Neither calculated nor measured, every value below is a machine-learned model's estimate of what the named method would find. Some random noise has been added.

The predicted work of separation (relaxed separated slabs minus the joined interface, per unit area, with the impurity on its preferred side) for a layer of Ru(0001) on a substrate of baryte-type BaSO4(100) with 2.6 atoms/nm² of N sandwiched between them (remark: not checked against measurements), using estimated r2SCAN, is about 0.3 J/m².
System: the Sr(111)/N-ended ε-Fe2N-type Ta2N(-12-11) interface after the addition of H at 6.9 atoms per nm² (remark: this method has passed no lab check, and failed one on pairs that react); functional: estimated r2SCAN+rVV10; relaxed interfacial work of separation: 1.8 J/m2.
According to estimated r2SCAN+rVV10, the film-substrate work of separation (including relaxation, with the impurity remaining on the surface where it is more stable) for an overlayer of Pb(111) on V-ended 211 MAX-type V2AlC(0001) with an amount of O equivalent to 0.56 ML at the buried interface (remark: this method has passed no lab check, and failed one on pairs that react) equals 1.2 J/m².
If you need the work of separation after relaxation for Ir(111) bonded to rock salt-type TiN(110) with a sheet density of 7.9e14 H atoms per cm² in between (remark: not checked against measurements), estimated r2SCAN gives 2.3 J/m2.
As for a film of Ni(001) on TaN(001) (rock salt structure) with 6.2e14 atoms/cm² of Cl at the interface (remark: this method has passed no lab check, and failed one on pairs that react), the impurity-modified work of separation with estimated r2SCAN+rVV10 comes out at 0.9 J/m2.
The estimated r2SCAN prediction for the work of separation of Os(0001)/Nb2O5(111) (B-type pentoxide structure) with 9.9e14 atoms/cm² of C between film and substrate (remark: not checked against measurements) is 1.1 J/m².
The table lists the estimated r2SCAN+rVV10 relaxed separation work for the TiAl(101)/Ta2C(01-12) (anti-CdI2 structure) boundary decorated with an amount of F equivalent to 0.62 ML (remark: this method has passed no lab check, and failed one on pairs that react) as 1.3 J/m2.
The value we adopt for the estimated r2SCAN work of separation after relaxation of the Au(111)/Ta3N5(011) (pseudobrookite structure) interface with C impurities at 1.3e15 cm⁻² (remark: not checked against measurements) is about 0.4 J/m².
If estimated r2SCAN is used for W(110) in contact with Co-ended CoSi(111) (FeSi structure) across an interface containing Cl at a coverage of 0.21 ML (remark: not checked against measurements), the resulting impurity-modified work of separation is 1.7 J/m².
Note on B-type pentoxide-type Nb2O5(111) coated with Sn(100), with 9.9e14 atoms/cm² of Si at the boundary (remark: not checked against measurements): relaxed work of separation with estimated r2SCAN is 1.0 J/m².
Estimated r2SCAN+rVV10 puts the work of separation after relaxation for K(110) in contact with YB6(111) (calcium hexaboride structure) across an interface containing N at a dose of 9.7e14 cm^-2 (remark: this method has passed no lab check, and failed one on pairs that react) at about 1.5 J/m2.
The entry for Au(111) deposited over an amount of H equivalent to 1/3 ML on MgWO4(010) (wolframite structure) (remark: not checked against measurements) records the estimated r2SCAN relaxed adhesion energy (work per area to split the interface, minimized over which surface keeps the impurity) as 0.07 J/m².
Estimated r2SCAN+rVV10 predicts the relaxed work of separation for an overlayer of Sb(0001) on Fe2P-type Pd2Si(11-21) with B at an areal density of 2.8 nm^-2 at the buried interface (remark: this method has passed no lab check, and failed one on pairs that react) to be 1.0 J/m2.
For Ir(111) deposited over Ti at a dose of 2.5e14 cm^-2 on M′-fergusonite-type YTaO4(010) (remark: this method failed a lab check: a work of adhesion's change between two substrates), the work of separation (relaxed separated slabs minus the joined interface, per unit area, with the impurity on its preferred side) expected from estimated r2SCAN+rVV10 is 1.55 J/m2.
Estimated r2SCAN+rVV10 | Al(001) on MgO(001) (rock salt structure) with C at a dose of 2.5e14 cm^-2 between them (remark: this method failed a lab check: a work of adhesion's change between two substrates) | relaxed interfacial work of separation | 0.7 J/m²
Based on estimated r2SCAN, the relaxed work of separation for the Cu(001)-on-SnO(001) (litharge structure) interface carrying O at an areal density of 7.0 nm^-2 (remark: not checked against measurements) is estimated at 1.2 J/m².
The value we adopt for the estimated r2SCAN relaxed separation work of La(001)/wurtzite-type GaN(11-20) with O at a coverage of 1.67 ML between film and substrate (remark: not checked against measurements) is 0.5 J/m².
In the case of MnP-type NiGe(210) covered first with 5.0e14 B atoms per square centimetre and then with Ni(111) (remark: not checked against measurements), the relaxed interfacial work of separation from estimated r2SCAN is about 2.7 J/m².
